Properties predicted by machine learning for known or invented materials

Calculations on CuS<sub>4</sub>Sc<sub>2</sub> (P2<sub>1</sub>/c) with ML-r2SCAN yield a static dielectric constant ε<sub>0</sub> of 22.7.
Calculations on Co<sub>3</sub>O<sub>8</sub>Sr<sub>2</sub> (P-1) with ML-r2SCAN+U and HSE06 yield a static dielectric constant ε<sub>0</sub> of 11.7.
With ML-r2SCAN+rVV10, we obtain for RbInTe2 (Pna21) a static dielectric constant ε<sub>0</sub> of 8.9.
Calculations on HgZnTe2 (Pnnm) with ML-r2SCAN and r2SCAN+rVV10 yield a static dielectric constant ε<sub>0</sub> of 15.0.
Calculations on BeHfO<sub>3</sub> (R-3c) with ML-r2SCAN yield a static dielectric constant ε<sub>0</sub> of 19.4.
Calculations on AlHfO<sub>6</sub>Ta (P2<sub>1</sub>2<sub>1</sub>2<sub>1</sub>) with ML-HSE06 yield a static dielectric constant ε<sub>0</sub> of 23.3.
With ML-r2SCAN+rVV10 and HSE06, we obtain for C<sub>14</sub>H<sub>24</sub>Cl<sub>12</sub>SnN<sub>8</sub>Nb<sub>6</sub> (Fm-3m) a static dielectric constant ε<sub>0</sub> of 5.45.
With ML-r2SCAN, we obtain for InAlWO6 (P-31c) a static dielectric constant ε<sub>0</sub> of 21.8.
With ML-r2SCANh, we obtain for Cd<sub>2</sub>O<sub>7</sub>Os<sub>2</sub> (Fd-3m) a static dielectric constant ε<sub>0</sub> of 31.6.
With ML-r2SCANh, we obtain for Li<sub>3</sub>Lu<sub>2</sub>S<sub>7</sub>Se<sub>2</sub>UV<sub>2</sub> (P1) a static dielectric constant ε<sub>0</sub> of 15.3.
With ML-r2SCAN, we obtain for Ca<sub>2</sub>H<sub>9</sub>K<sub>2</sub>MgNa (Pm-3m) a static dielectric constant ε<sub>0</sub> of 11.5.
With ML-r2SCAN+U and HSE06, we obtain for Ge<sub>7</sub>O<sub>16</sub>Zr (C2) a static dielectric constant ε<sub>0</sub> of 5.82.
With ML-r2SCAN, we obtain for FNaO<sub>4</sub>SZn (Pnma) a static dielectric constant ε<sub>0</sub> of 7.8.
With ML-r2SCAN and r2SCAN+rVV10, we obtain for C<sub>26</sub>H<sub>16</sub>N<sub>8</sub>O<sub>4</sub> (P-1) a static dielectric constant ε<sub>0</sub> of 4.39.
With ML-r2SCAN, we obtain for La<sub>2</sub>O<sub>7</sub>RaSc<sub>2</sub> (P2<sub>1</sub>) a static dielectric constant ε<sub>0</sub> of 28.1.
Calculations on CdIn<sub>2</sub>P<sub>4</sub>Sn (I-42m) with ML-r2SCAN yield a static dielectric constant ε<sub>0</sub> of 13.1.
Calculations on BGa<sub>3</sub>O<sub>6</sub> (P-1) with ML-r2SCAN yield a static dielectric constant ε<sub>0</sub> of 10.1.
With ML-r2SCANh, we obtain for C5H3ClN2O2 (P21/c) a static dielectric constant ε<sub>0</sub> of 4.32.
Calculations on CdCu<sub>2</sub>S<sub>4</sub>Ti (I-4) with ML-r2SCAN and HSE06 yield a static dielectric constant ε<sub>0</sub> of 11.0.
With ML-HSE06, we obtain for AlLa<sub>2</sub>O<sub>4</sub> (P2<sub>1</sub>/c) a static dielectric constant ε<sub>0</sub> of 22.6.
With ML-r2SCAN+U and HSE06, we obtain for PbMnO3 (P63/mmc) a static dielectric constant ε<sub>0</sub> of 53.0.
Calculations on CeCsF<sub>4</sub> (Pnma) with ML-r2SCAN+U and HSE06 yield a static dielectric constant ε<sub>0</sub> of 9.6.
Calculations on IrTe<sub>10</sub>V<sub>3</sub> (P-1) with ML-r2SCAN+U and PBEsol+U yield a static dielectric constant ε<sub>0</sub> of 27.1.
With ML-r2SCAN+U, we obtain for Cr<sub>2</sub>NiO<sub>7</sub> (P222<sub>1</sub>) a static dielectric constant ε<sub>0</sub> of 6.9.